rhombohedral MnZn7SrPb7O24 (R3m)
functional: ML-DFT-HSE06
estimated band-gap energy: 1.67 eV

hexagonal lanthanum aluminum carbide (La2AlC) (P63/mmc), (10-10) face
functional: ML-r²SCAN+rVV10
surface energy γ: 0.73 J m⁻²

monoclinic holmium strontium titanium oxide (Ho2SrTiO6) (P21/c)
functional: ML-DFT-r2SCAN
lattice contribution to the thermal conductivity at 300 K (directional average, single isotope per element, r2SCAN + BTE): 2.62 W m⁻¹ K⁻¹

In(101)/MgCO3(10−14) (calcite type)
functional: ML-r²SCAN+rVV10
remark: this method failed a lab check
work of separation: 0.32 J m⁻²

SeTi3O7 (Pmma)
functional: ML-r²SCAN+U
K_0: 98 GPa

orthorhombic Mo2C(010)/cubic PbS(100) Schottky contact
functional: ML-r²SCAN+rVV10 with HSE06 band edges
remark: this method failed a lab check
electron barrier height: -0.08 eV

gallium-germanium-antimony-tellurium-sulfur glass (13 at.% Ga, 16 at.% Ge, 35 at.% Sb, 17 at.% Te and 19 at.% S)
functional: ML-r²SCAN+D3
remark: a learned potential made the glass
formation energy: -0.13 eV per atom

antimony-tellurium-selenium glass (42 at.% Sb, 13 at.% Te and 45 at.% Se)
functional: ML-r²SCAN+rVV10
remark: a learned potential made the glass
dens.: 5.39 g/cc

hexagonal CaMg3Ga16GeRh9 (0001) (P-6m2)
functional: ML-RPBE
N adsorption energy (RPBE): 0.42 eV

triclinic CuCo4Be12Na3O20 (P1)
functional: ML-r²SCAN+U
CBM effective mass: 12.1 m0

monoclinic AsYS3 (001) (P21/m), from the bulk band edges
functional: ML-DFT-HSE06
ionization energy: 6.34 eV

MgZn–a-SiO2 interface
functional: ML-DFT-r2SCAN
remark: a learned potential made the glass; this method failed a lab check
effective metal work function: 3.47 eV

cubic LaMg(100)/sillenite-type Bi12SiO20(100) Schottky contact
functional: ML-r²SCAN+rVV10 with HSE06 band edges
remark: this method failed a lab check
electron barrier height: 0.53 eV

tetragonal TaGaAl2 intermetallic (I4/mmm)
functional: ML-DFT-r2SCAN
modulus of rigidity: 111 GPa

tetragonal Sr3Zn2 intermetallic (P4/mbm)
functional: ML-DFT-PBEsol
ρ(300 K): 56 uOhm cm

Ba2Cd2TeSe3 (C2), (101) surface, from the bulk band edges
functional: ML-DFT-HSE06
ionization energy: 5.22 eV